# ML estimates for materials that may not exist (not calculations)

When the NaCl-type NaI(110)/cubic InAs(110) interface is calculated with ML-r²SCAN+rVV10 with HSE06 band edges, the valence band lineup (NaI measured from InAs) is -1.75 eV.